Values estimated by a neural network for known or invented materials.

We ran ML-r2SCAN+rVV10 on a-SnO2–ZnO–MgO (61 mol% SnO2, 30 mol% ZnO, 9 mol% MgO) (remark: a learned potential made the glass) and found that its Young's modulus (Y) is 122 GPa.

When a-Y2O3–SiO2–MgO (28.2 mol% Y2O3, 48.7 mol% SiO2, 23.1 mol% MgO) is calculated with an ML model of a learned potential, the density ρ is 3.90 g/cm3.

When the point defect V(Mo)^0 in Ge3MoN4 (C2, no. 5) (Mo-rich) is calculated with ML-r2SCAN, the E_form is 4.41 eV.

When a Mn4BaO8(20-1) slab (C2/m, no. 12) (from the bulk band edges) is calculated with ML-HSE06, the ionization potential is 5.42 eV.

We ran ML-r2SCAN on a-SnO2–B2O3–SiO2–TeO2 (58.6 mol% SnO2, 14.9 mol% B2O3, 20.7 mol% SiO2, 5.7 mol% TeO2) (remark: a learned potential made the glass) and found that its static dielectric constant ε0 is 9.6.

We ran ML-HSE06 on Pb3BiInCa6Ba2S14 (Cmc2_1, no. 36) and found that its electronic dielectric constant is 6.32.

When a ZnYCsTe3(130) slab (Cmcm, no. 63) is calculated with ML-r2SCAN+rVV10, the surface energy is 0.37 J/m2.

We ran ML-r2SCAN on the point defect V(Ni)^0 in PtNi5 (C2/m, no. 12) (Ni-rich) and found that its E_form is 1.27 eV.

We ran ML-r2SCAN on Ir6ZrSc (P4/mmm, no. 123) and found that its bulk modulus B0 is 275 GPa.

When ScRbPo2 (P6_3/mmc, no. 194) is calculated with ML-r2SCAN+rVV10, the average electron effective mass is 0.72 m_0.

We ran ML-r2SCAN+rVV10 on GdRbGeS4 (P2_1, no. 4) (at 300 K) and found that its isotopically pure κph is 1.03 W m⁻¹ K⁻¹.

When a-ZnO–P2O5 (90.1 mol% ZnO, 9.9 mol% P2O5) is calculated with ML-r2SCAN (remark: a learned potential made the glass), the static dielectric constant ε0 is 10.7.

When the monoclinic CuAl(001)/hexagonal BaAgP(10-10) contact is calculated with ML-r2SCAN+rVV10 with HSE06 band edges (remark: this method failed a lab check), the n-SBH is 0.66 eV.

We ran ML-r2SCAN on Fe4Tc (Fmmm, no. 69) and found that its plasma energy ħω_p is 4.01 eV.

We ran ML-r2SCAN with HSE06 band edges on Y3Au2/Ga2AsP(110) (remark: this method failed a lab check) and found that its n-SBH is 0.94 eV.

We ran ML-r2SCAN on Sr2IrPdIn4 (Amm2) and found that its bulk modulus B0 is 56 GPa.